Crystal, Method, Remark, Tensile modulus [GPa]
amorphous Ir7P28Si5Zr60, ML-DFT-r2SCAN, a learned potential made the glass; the modulus is about 15% above a fully relaxed glass's, 133